# Learned estimates of DFT results for materials that may not exist (not simulated directly)

compound  space group  theory  electron-phonon resistivity at 300 K [μΩ-cm]
Co6FeSi6Ti6  F-43m  ML-DFT (PBEsol)  109
CuSc2Se  Cmcm  ML-r2SCAN meta-GGA  52
Np3S4SrY3  I-4m2  ML-r2SCAN meta-GGA  84
GdCuAs2  P4/nmm  ML-DFT (PBEsol)  21.3
NaS4Sc3  R3m  ML-r2SCAN meta-GGA  56
FeNb2O3  P4/mmm  ML-r2SCAN meta-GGA  35.0
As6Ca3GaSb2  P4/mmm  ML-r2SCAN meta-GGA  48
Cu7Y  Fm-3m  ML-r2SCAN meta-GGA  14.4
InN3Ti3  P4/mmm  ML-r2SCAN meta-GGA  47
NbS3Zr  Pcca  ML-PBEsol + spin-orbit coupling  110
ThZn12  I4/mmm  ML-r2SCAN meta-GGA  12.9
AsCuSnZr  P4/nmm  ML-r2SCAN meta-GGA  22.7